Approximate values from a learned model (not calculations):

ML-r2SCAN on a learned potential's paths gives migration of the oxygen vacancy in NaCl-type radium oxide (ion charge: -2, path: the easiest) a diffusion energy barrier of 0.8 eV.
ML-HSE06 on a learned potential's paths predicts that migration of the magnesium vacancy in ZrMgN$_2$ (Fd-3m, No. 227) (ion charge: 2, path: the easiest) has a diffusion energy barrier of 2.2 eV.
ML-HSE06 on a learned potential's paths predicts that migration of the silver vacancy in GaInAg$_2$Te$_4$ (I-42m, No. 121) (ion charge: 1, path: the easiest) has a diffusion energy barrier of 0.7 eV.
ML-r2SCAN on a learned potential's paths gives C migration by the vacancy mechanism in Sc3Ta10Ge6C5 (P-31m) (path: the easiest) a diffusion energy barrier of 3.5 eV.
ML-HSE06 on a learned potential's paths predicts that migration of the zinc vacancy in Mn$_3$Zn$_4$O$_{10}$ (Cmce, No. 64) (ion charge: 2, path: the easiest) has a diffusion energy barrier of 0.7 eV.
ML-HSE06 on a learned potential's paths predicts that migration of the mercury vacancy in Hg$_4$TeS$_3$ (P-43m, No. 215) (ion charge: 2, path: the easiest) has a diffusion energy barrier of 0.7 eV.
ML-r2SCAN on a learned potential's paths predicts that lithium interstitial migration in Mo$_3$LiFrO$_{10}$ (Pnma, No. 62) (ion charge: 1, path: the easiest) has a diffusion energy barrier of 0.5 eV.
ML-HSE06 on a learned potential's paths predicts that zinc interstitial migration in zinc tantalate (C2/c, No. 15) (ion charge: 2, path: the easiest) has a diffusion energy barrier of 1.2 eV.
ML-HSE06 on a learned potential's paths gives migration of the lanthanum vacancy in lanthanum disilicate (P-1, No. 2) (ion charge: 3, path: the easiest) a diffusion energy barrier of 2.9 eV.
ML-HSE06 on a learned potential's paths predicts that Sn migration by the interstitial mechanism in Sn8Se7Te (F-43m) (charge: 2, path: the easiest) has a diffusion energy barrier of 0.4 eV.
ML-r2SCAN+rVV10 on a learned potential's paths predicts that chlorine interstitial migration in chromium(III) chloride (R-3, No. 148) (ion charge: -1, path: the easiest) has a diffusion energy barrier of 0.5 eV.
ML-r2SCAN on a learned potential's paths gives cerium interstitial migration in PaCe$_3$Ba$_3$KAs$_8$ (R-3m, No. 166) (ion charge: 3, path: the easiest) a diffusion energy barrier of 1.0 eV.